Estimates, from a fitted model

For each compound: ML-estimated band gap energy [eV]; ML-estimated formation enthalpy [eV atom⁻¹]; ML-estimated thermal conductivity [W/(m K)]; ML-estimated Debye temperature Θ_D [K]
Cs2Sn0.89Sc0.16I5.84: 1.2 -1.1 0.373 99.1
Ba2Tl2Cd2S5: 2.4 -1.2 0.70 187
Tm2W2O7: 0.46 -2.9 3.52 398
Sr2ZnV2(SO)2: 1.3 -2.0 2.27 320
Cu2ZnSn0.71Ge0.29S4: 1.6 -0.58 3.33 318
FeP3.85Tl0.15: 0.23 -0.36 10.2 652
BaCdGeS4: 3.3 -1.2 1.09 227
BaGd2PdO6: 2.1 -2.8 2.02 354
Li2FeSiS4: 2.2 -1.1 2.51 359
LiInSe1.99S0.01: 2.7 -1.0 3.84 224
Sr3PrRhO6: 2.3 -2.8 1.51 403
LiPSe3: 2.0 -0.55 1.93 190
SeP4: 1.3 -0.10 4.86 240
Si4NiP4: 1.4 -0.34 8.5 566
Lu0.91Pr0.09VO4: 3.7 -3.1 6.9 403
Sb2Se2.4S0.6: 1.2 -0.26 0.88 181
CeCd3As3 (No. 194): 0.40 -0.59 1.88 221
CaBP0.32As0.68O5: 5.9 -2.6 2.59 556
CrCl1.9O0.1: 2.9 -1.4 1.30 215
In0.53Ga0.37Al0.1As0.75Sb0.25: 0.69 -0.30 3.52 263
TlSc0.3Cr4.7S8: 0.9 -0.9 1.66 320
Sr0.3Ca0.7O (No. 225): 6.3 -3.2 8.6 549
K4Li9(AuS3)4: 2.2 -1.0 1.12 220
Ca0.9Ba0.1MoO4: 4.5 -2.7 3.46 385
Ag0.4Cu1.6GaAlSe4: 2.1 -0.67 1.41 254
Cd0.98Zn0.02F2: 6.9 -2.4 3.46 321
Sb1.88Ta0.12Se3: 1.1 -0.29 0.82 175
Ba0.95Mg0.05As2O6: 4.9 -2.0 4.26 396
In0.4Bi1.6Se3: 0.58 -0.37 0.56 168
Ba3GeSe5: 2.1 -1.7 0.77 194
Ni2S8Se3: 1.3 -0.18 3.43 222
LiMgAs0.9V0.1O4 (Pnma): 4.5 -2.3 3.36 573